Estimated by a model fitted to DFT

When Fm-3m BaF2(110) on I-42d CdSnAs2(110) is calculated with ML-estimated r²SCAN+rVV10, the work of separation W<sub>sep</sub> is 0.58 J m-2.

We ran ML-estimated r²SCAN+rVV10 on a Pt<sub>2</sub>Si<sub>3</sub>(0001)/Ba<sub>2</sub>ZrS<sub>4</sub>(001) junction (remark: this method failed a lab check: work of separation) and found that its work of separation W<sub>sep</sub> is 1.05 J m-2.

We ran ML-estimated r²SCAN+rVV10 on I4/mmm Ba2PbO4(001) on Ibam Ba2ZnAs2(010) and found that its work of separation W<sub>sep</sub> is 0.68 J m-2.

When a Nb<sub>2</sub>GaC(0001)/Yb(111) junction is calculated with ML-estimated r²SCAN+rVV10, the work of separation W<sub>sep</sub> is 2.66 J m-2.

We ran ML-estimated r²SCAN+rVV10 on Pnma Co2Si(100) on Fd-3m SrPd2(100) and found that its work of separation W<sub>sep</sub> is 2.76 J m-2.

We ran ML-estimated r²SCAN+rVV10 on a NiAl(110)/NbAs(101) junction and found that its work of separation W<sub>sep</sub> is 2.61 J m-2.

When a NbRh<sub>3</sub>(110)/RuO<sub>2</sub>(100) junction is calculated with ML-estimated r²SCAN+rVV10, the work of separation W<sub>sep</sub> is 3.52 J m-2.

When a Ta<sub>2</sub>Si(211)/Na(111) junction is calculated with ML-estimated r²SCAN+rVV10, the work of separation W<sub>sep</sub> is 1.29 J m-2.

We ran ML-estimated r²SCAN+rVV10 on I4/mcm V5Si3(110) on F-43m CdTe(110) (remark: this method failed a lab check: work of separation) and found that its work of separation W<sub>sep</sub> is 1.96 J m-2.

We ran ML-estimated r²SCAN+rVV10 on an Au(110)/LuMg(110) junction and found that its work of separation W<sub>sep</sub> is 3.64 J m-2.

When a TaNi<sub>3</sub>(001)/Mo<sub>3</sub>Ga(110) junction is calculated with ML-estimated r²SCAN+rVV10, the work of separation W<sub>sep</sub> is 4.48 J m-2.

We ran ML-estimated r²SCAN+rVV10 on a Ti<sub>5</sub>Se<sub>4</sub>(110)/SnO(001) junction (remark: this method failed a lab check: work of separation) and found that its work of separation W<sub>sep</sub> is 0.44 J m-2.